Values estimated by a neural network for real and hypothetical materials (not calculations)

Ni₃Fe₂₁In₇VO₄₇ in C2 | ML-r2SCAN+U | heat of formation: -1.74 eV/atom
(201)-oriented Au₂RhBa₅ surface in Pbam | ML-PBEsol | workfunction: 2.40 eV
ScOF in Pmmn, native Sc interstitial | ML-DD-RSH-CAM (remark: further charges may be stable) | (1+/0) thermodynamic transition level above the valence band edge: 7.34 eV
amorphous P38Ge10Se52 | ML-r2SCAN+rVV10 (remark: a learned potential made the glass) | elastic modulus: 16.8 GPa
amorphous SiO₂/HfO₂ interface modified by an oxide layer of 50 at.% Nb and 50 at.% W on a cation basis | ML-r²SCAN (remark: a learned potential made the glass; this method failed a lab check; the HfO2 is largely crystalline) | gate threshold voltage shift: -0.215 V
(001)-oriented BaHf surface in P4/nmm | ML-r2SCAN+D4 | workfunction: 2.48 eV
glassy Hf₂₂.₄Mg₁₆.₄Zn₆.₈O₂₇.₂N₂₇.₂ | ML-r2SCAN with HSE06's shift (remark: a learned potential made the glass; this method failed a lab check) | predicted optical band gap (Tauc): 3.30 eV
V₂PuKO₈ in C2/m, at 300 K | ML-r2SCAN+U | isotopically pure lattice thermal conductivity: 1.70 W/m·K
glassy Te₂₃Hf₁₀.₃O₆₆.₇ | ML-r²SCAN (remark: a learned potential made the glass) | low-frequency dielectric constant: 17.5
BiInTi₆ in Pm-3 | ML-r²SCAN | heat of formation: -0.18 eV/atom
beryllium(0001) on a paratellurite-structured tellurium dioxide (100) substrate | ML-r2SCAN+rVV10 with HSE06 band edges | Ec − EF at the interface: 2.00 eV
O6As4 in P21/c, (10-2) surface | ML-r2SCAN+rVV10 | E_vac − E_VBM: 6.03 eV
Hf₂Au on zinc selenide (001) | ML-r²SCAN | interface energy per unit area: 0.18 J m⁻²
Th₄Sb₅S₃ in P4mm | ML-r2SCAN+rVV10 | elastic shear modulus: 47.4 GPa
Ag, dilute Ru solute | ML-r²SCAN | heat of solution with respect to the pure elemental solute: 2.03 eV
Fm-3m ScAs(100) on P-3m1 SrZn2As2(0001) | ML-r2SCAN+rVV10 with HSE06 band edges (remark: this method failed a lab check) | Ec − EF at the interface: 0.86 eV
film of α-Th(100) on orthorhombic barium metasilicate (001) | ML-r2SCAN+rVV10 with HSE06 band edges (remark: this method failed a lab check) | Ec − EF at the interface: 0.90 eV
glassy gallium-sulfur (17 at.% Ga and 83 at.% S) | ML-r²SCAN (remark: a learned potential made the glass) | low-frequency dielectric constant: 6.87
Be₂ZnS₃ in Cmc2₁, Zn-on-S antisite defect | ML-r2SCAN with HSE06 band edges (remark: further charges may be stable) | (0/1−) thermodynamic transition level above the valence band edge: 3.30 eV
K3HgNi2F9 in P-3m1 | ML-r2SCAN+U | conduction-band effective mass: 0.66 m₀
W₇NbRbK₇O₂₄ in P4/mmm | ML-r2SCAN+rVV10 | elastic shear modulus: 132 GPa
Ru(0001) on MgSiN2(010) (β-NaFeO2 structure) | ML-r2SCAN+rVV10 with HSE06 band edges | Ec − EF at the interface: 2.98 eV
PtSm₂BaO₅ in P4/mbm, O-site N | ML-HSE06 (remark: further charges may be stable; 4f levels left out) | (1+/0) thermodynamic transition level above the valence band edge: 0.95 eV
hexagonal tungsten diselenide (0001)/hexagonal molybdenum ditelluride (0001) heterostructure, lattice match 2 | ML-r2SCAN+rVV10 with HSE06 band edges | band offset VBM(WSe₂) − VBM(MoTe₂): 0.01 eV